Approximate values from a learned model for real and hypothetical materials (not simulated directly):

[ML-HSE06 with spin–orbit coupling] ZnO/Al0.25Ga0.75N on In0.375Ga0.625N(0001): estimated Eg(ZnO) = 2.47 eV
[ML-HSE06 with spin–orbit coupling] AlAsSb (Sb content 81.25%)/AlGaSb (Al content 87.5%) heterojunction, coherently strained to (001)-oriented InP0.875Sb0.125: estimated Eg(AlAs0.1875Sb0.8125) = 1.39 eV
[ML-HSE06 with spin–orbit coupling] In0.125Ga0.875As0.6875P0.3125/InGaP (In content 37.5%) heterojunction, coherently strained to (001)-oriented GaAs: estimated Eg(In0.125Ga0.875As0.6875P0.3125) = 1.43 eV
[ML-HSE06 with spin–orbit coupling] ZnSeTe (Te content 31.25%)/MgS heterojunction, coherently strained to (110)-oriented GaAs: estimated Eg(ZnSe0.6875Te0.3125) = 1.87 eV
[ML-HSE06 with spin–orbit coupling] ZnCdSe (Zn content 56.25%)/MgSeTe (Te content 6.25%) heterojunction, coherently strained to (001)-oriented Zn0.625Cd0.375Se: estimated Eg(Zn0.5625Cd0.4375Se) = 1.81 eV
[ML-HSE06 with spin–orbit coupling] In0.9375Al0.0625P/In0.8125Al0.1875As0.125P0.875 on InP(001): estimated Eg(In0.9375Al0.0625P) = 1.49 eV
[ML-HSE06 with spin–orbit coupling] InGaAs (In content 31.25%)/GaAsP (P content 68.75%) heterojunction, coherently strained to (110)-oriented InAs: estimated Eg(In0.3125Ga0.6875As) = 0.222 eV
[ML-HSE06 with spin–orbit coupling] SiGe (Ge content 21.875%)/Ge heterojunction, coherently strained to (110)-oriented Si: estimated Eg(Si0.78125Ge0.21875) = 0.93 eV
[ML-HSE06 with spin–orbit coupling] InGaAs (In content 50%)/Al0.75Ga0.25As0.0625Sb0.9375 heterojunction, coherently strained to (001)-oriented InP: estimated Eg(In0.5Ga0.5As) = 0.64 eV
[ML-HSE06 with spin–orbit coupling] InAsP (P content 81.25%)/GaSb heterojunction, coherently strained to (001)-oriented GaSb: estimated Eg(InAs0.1875P0.8125) = 0.78 eV
[ML-HSE06 with spin–orbit coupling] MgS/InAlAs (In content 25%) heterojunction, coherently strained to (001)-oriented GaSb: estimated Eg(MgS) = 3.15 eV
[ML-HSE06 with spin–orbit coupling] HgZnS (Hg content 50%)/Al0.9375Ga0.0625As0.5Sb0.5 heterojunction, coherently strained to (001)-oriented Zn0.8125Mg0.1875Se: estimated Eg(Hg0.5Zn0.5S) = 1.56 eV
[ML-HSE06 with spin–orbit coupling] In0.1875Al0.0625Ga0.75N/InAlN (In content 37.5%) heterojunction, coherently strained to (0001)-oriented GaN: estimated Eg(In0.1875Al0.0625Ga0.75N) = 2.56 eV
[ML-HSE06 with spin–orbit coupling] InGaP (In content 93.75%)/Ge heterojunction, coherently strained to (001)-oriented InAs0.6875P0.3125: estimated Eg(In0.9375Ga0.0625P) = 1.12 eV
[ML-HSE06 with spin–orbit coupling] InAs0.375P0.625/In0.625Al0.375As0.875P0.125 on InP(001): estimated Eg(InAs0.375P0.625) = 0.95 eV
[ML-HSE06 with spin–orbit coupling] In0.4375Al0.5Ga0.0625P/AlP heterojunction, coherently strained to (001)-oriented GaAs: estimated Eg(In0.4375Al0.5Ga0.0625P) = 2.18 eV
[ML-HSE06 with spin–orbit coupling] AlSb/Hg0.25Cd0.75S0.375Se0.4375Te0.1875 heterojunction, coherently strained to (001)-oriented AlSb: estimated Eg(AlSb) = 1.57 eV
[ML-HSE06 with spin–orbit coupling] InGaP (In content 50%)/ZnSTe (Te content 62.5%) heterojunction, coherently strained to (001)-oriented GaAs: estimated Eg(In0.5Ga0.5P) = 1.95 eV
[ML-HSE06 with spin–orbit coupling] AlAsSb (Sb content 50%)/In0.875Al0.125As0.6875P0.3125 heterojunction, coherently strained to (001)-oriented AlAs: estimated Eg(AlAs0.5Sb0.5) = 1.21 eV
[ML-HSE06 with spin–orbit coupling] Hg0.1875Zn0.8125S0.8125Te0.1875/In0.125Al0.3125Ga0.5625As0.6875P0.3125 on GaAs(001): estimated Eg(Hg0.1875Zn0.8125S0.8125Te0.1875) = 1.87 eV
[ML-HSE06 with spin–orbit coupling] Ge/In0.3125Al0.6875As0.625P0.375 on Si0.5Ge0.5(001): estimated Eg(Ge) = 0.70 eV
[ML-HSE06 with spin–orbit coupling] In0.125Al0.6875Ga0.1875As/InAsP (P content 75%) heterojunction, coherently strained to (110)-oriented In0.5Al0.5As0.625P0.375: estimated Eg(In0.125Al0.6875Ga0.1875As) = 1.83 eV
[ML-HSE06 with spin–orbit coupling] MgSSe (Se content 43.75%)/In0.0625Al0.8125Ga0.125P heterojunction, coherently strained to (001)-oriented GaAs: estimated Eg(MgS0.5625Se0.4375) = 3.75 eV
[ML-HSE06 with spin–orbit coupling] AlAsP (P content 50%)/AlGaAs (Al content 18.75%) heterojunction, coherently strained to (001)-oriented GaAs0.5P0.5: estimated Eg(AlAs0.5P0.5) = 2.04 eV